Estimated by a model fitted to DFT

Calculations on a nearest-neighbor pair of yttrium replacing a zirconium atom and tungsten at a zirconium site in monoclinic ZrO2 with ML-HSE06 (remark: shallow levels aren't counted) yield a 0/-1 level relative to the VBM of 3.74 eV.
Calculations on Zn at a C site beside Ge at a Si site in 4H-SiC with ML-HSE06 (remark: shallow levels aren't counted) yield a charge transition level (+2/+1) below the conduction band minimum of 3.06 eV.
With surrogate r2SCAN, we obtain for vacancy-mediated In diffusion in HfO2 in P21/c (monoclinic, on Hf's site, paired with a vacancy of Hf, charge -5) a migration barrier of 2.44 eV.
Calculations on interstitial Se diffusion in GeO2 in P3121 (α-quartz, charge +1) with surrogate r2SCAN yield a migration barrier of 0.91 eV.
Calculations on Nb on Cu's site next to interstitial H in cuprite Cu2O with surrogate HSE06 (remark: shallow levels aren't counted) yield a +2/+1 level, VBM-referenced of 0.05 eV.
Calculations on a complex of a Br atom occupying a Sb site and N at a Sb site in zinc-blende GaSb in F-43m with ML-HSE06 yield a binding energy (positive if they attract) (Br_Sb(+2) + N_Sb(0) → Br_Sb–N_Sb(+2)) of 0.2 eV.
Calculations on C on the Ga site next to substitutional Fe on the Ga sublattice in β-Ga2O3 with estimated HSE06 yield a binding energy at E_F = the conduction band's bottom of 0.74 eV.
Calculations on the Cd-on-Ca substitution next to P at a site normally held by Ca in fluorite CaF2 with surrogate HSE06 yield a binding energy (positive if they attract) (Fermi level at the conduction band's bottom) of -0.16 eV.
With ML-HSE06, we obtain for a nearest-neighbor pair of a K_i interstitial and substitutional carbon on the gallium sublattice in hexagonal GaN a binding energy associated with C_Ga(+1) + K_i(+1) + 2 e⁻ → C_Ga–K_i(0) of 1.05 eV.
Calculations on interstitial F atoms [-1] in rutile TiO2 with estimated r2SCAN yield a hopping barrier for long-range diffusion of 0.57 eV.
Calculations on substitutional As on the Te sublattice diffusing with a Te vacancy [+1] in ZnTe in F-43m (zinc-blende) with ML-r2SCAN yield a kinetic barrier to long-range diffusion of 1.55 eV.
With estimated HSE06, we obtain for the N-on-O substitution immediately neighbouring a single Mo atom replacing Zn in wurtzite ZnO a binding energy when E_F lies at the valence band's top of -0.68 eV.